ML-r2SCAN+rVV10 predicts that Ba7Hg3Ge3Te15S (space group #40) has an electron effective mass m* of 0.38 m₀.